Estimated by a model fitted to DFT

At the estimated r2SCAN+rVV10 level, a P4/nmm BiOI(001)/P6_3/mmc InGaO3(0001) stack shows a work per unit area to separate the interface into two free surfaces of 0.2 J/m2. At the estimated r2SCAN+rVV10 level, a Fm-3m InTe(100)/P6_3/mmc Tl(10-10) stack shows a work per unit area to separate the interface into two free surfaces of 0.7 J/m2. At the estimated r2SCAN+rVV10 level, a Pm-3m Ti3AlN(110)/P6_3/mmc WB2(0001) stack shows a work per unit area to separate the interface into two free surfaces of 5.3 J/m2. According to estimated r2SCAN+rVV10, a R-3c AlF3(10-14)/Fm-3m BaSe(100) stack has a work per unit area to separate the interface into two free surfaces of 0.5 J/m2. At the estimated r2SCAN+rVV10 level, Fm-3m ThSe(100) on R-3m KYS2(10-14) (remark: this method failed a lab check: work of separation) shows a work per unit area to separate the interface into two free surfaces of 1.1 J/m2. According to estimated r2SCAN+rVV10, an I4/mmm Gd2BiO2(001)/Fm-3m TiC(100) stack has a work per unit area to separate the interface into two free surfaces of 2.5 J/m2. According to estimated r2SCAN+rVV10, a Pnma MoO3(100)/Pnnm RuAs2(010) stack has a work per unit area to separate the interface into two free surfaces of 0.9 J/m2. According to estimated r2SCAN+rVV10, the VN(110)–Ti(0001) interface (remark: this method has passed no lab check, and failed one on pairs that react) has a reversible work per unit area to separate the interface into two free surfaces of 5.2 J/m2. At the estimated r2SCAN+rVV10 level, the TiAl-terminated Ti3AlN(001)–Ag(111) interface (remark: this method has passed no lab check, and failed one on pairs that react) shows a reversible work per unit area to separate the interface into two free surfaces of 2.4 J/m2. At the estimated r2SCAN+rVV10 level, a P4/mbm Mo3B2(100)/Pmmn Ag3Sn(001) stack shows a work per unit area to separate the interface into two free surfaces of 2.7 J/m2. At the estimated r2SCAN+rVV10 level, Fd-3m LaNi2(100) on P63/mmc Tl(10-10) shows a work per unit area to separate the interface into two free surfaces of 1.7 J/m2. According to estimated r2SCAN+rVV10, a P6/mmm HfB2(10-11)/Pm-3m HoRh(111) stack has a work per unit area to separate the interface into two free surfaces of 3.5 J/m2.